Machine-learning estimates for materials that may not exist (not first-principles results).

## interface between beryllium(0001) and La-terminated lanthanum oxyorthosilicate (010)
ML-r2SCAN+rVV10 results
remark: this method failed a lab check
ideal work of separation (W_sep): 0.9 J/m2

## interface between bismuth(0001) and pentamolybdenum trisilicide (101)
ML-r2SCAN+rVV10 results
remark: this method failed a lab check
ideal work of separation (W_sep): 1.5 J/m2

## Rh(001) on MoC(10−10) (tungsten carbide structure)
ML-r2SCAN+rVV10 results
remark: this method failed a lab check
ideal work of separation (W_sep): 5.5 J/m2

## interface between palladium(111) and nickel disilicide (110)
ML-r2SCAN+rVV10 results
remark: this method failed a lab check
ideal work of separation (W_sep): 4.1 J/m2

## interface between nickel(001) and TiSi-terminated pentatitanium trisilicide (101̄1)
ML-r2SCAN+rVV10 results
remark: this method failed a lab check
ideal work of separation (W_sep): 4.4 J/m2

## Ga(010) on NiSi(011) (MnP structure)
ML-r2SCAN+rVV10 results
remark: this method failed a lab check
ideal work of separation (W_sep): 2.2 J/m2

## interface between silver(111) and magnesium silicon nitride (100)
ML-r2SCAN+rVV10 results
remark: this method failed a lab check
ideal work of separation (W_sep): 1.3 J/m2

## interface between tungsten(110) and zinc tungstate (010)
ML-r2SCAN+rVV10 results
remark: this method failed a lab check
ideal work of separation (W_sep): 1.6 J/m2

## interface between barium(110) and zirconium nitride (110)
ML-r2SCAN+rVV10 results
remark: this method failed a lab check
ideal work of separation (W_sep): 2.1 J/m2

## Sn(100) on Si-ended La2SiO5(010) (X1 oxyorthosilicate structure)
ML-r2SCAN+rVV10 results
remark: this method failed a lab check
ideal work of separation (W_sep): 0.5 J/m2

## interface between sodium(110) and nickel monosilicide (011)
ML-r2SCAN+rVV10 results
remark: this method failed a lab check
ideal work of separation (W_sep): 1.6 J/m2

## interface between iron(110) and VSi-terminated trivanadium silicide (001)
ML-r2SCAN+rVV10 results
remark: this method failed a lab check
ideal work of separation (W_sep): 4.5 J/m2